Calculated results with some random noise added

zinc-blende SiGe in F-43m, nearest-neighbour configuration of a vacancy left by a missing Si atom and B on the Si sublattice, an ordered alloy / approximate HSE06 (remark: B_Si–v_Si can rearrange into a lower defect; B_Si(-1) can rearrange into a lower defect) / binding energy of the pair in charge state -2: -0.4 eV
cubic Sc2O3 in Ia-3, 1NN complex of an empty O lattice site with one N atom in place of a host O atom / approximate HSE06 / binding energy of the 0 complex: 0.55 eV